ZrCu₅–AlGaN₂(0001̄) interface; ML-r2SCAN; specific interface energy γi: 0.67 J m-2